Estimates for ideal, clean interfaces

Task: estimate the surrogate r²SCAN+rVV10 result for P6_3/mmc WSe2(0001) deposited on R3m MoS2(0001).
Answer: work of separation 0.4 J/m²

Task: estimate the surrogate r²SCAN+rVV10 result for P-6m2 MoP(0001) deposited on Fm-3m NbN(100).
Answer: work of separation 3.5 J/m²